Properties predicted by machine learning for possibly hypothetical materials:

monoclinic KNaSe3(100) slab (P2_1/c) | ML-DFT (r2SCAN) | IP 4.69 eV
monoclinic InAg(WO4)2(111) slab (C2/m) | ML-DFT (r2SCAN) | IP 7.06 eV
orthorhombic W3Sb2O12(010) slab (Pbcn) | ML-DFT (r2SCAN) | IP 8.02 eV
Sr3CaCu2O6 (Cm), (010) surface | ML-DFT (r2SCAN) | IP 3.88 eV
trigonal Ba3Y2Hf2Si16N28(0001) slab (P3m1) | ML-DFT (r2SCAN) | IP 3.48 eV
Ag2CdTiS4 (I-42m), (100) surface | ML-DFT (r2SCAN) | IP 6.15 eV
rhombohedral ordered BaTe0.25Se0.75(01-18) slab (R-3m) | ML-r2SCAN+rVV10 | IP 4.35 eV
Nb2Pt3S8 (Pbam), (041) surface | ML-r2SCAN+rVV10 | IP 5.65 eV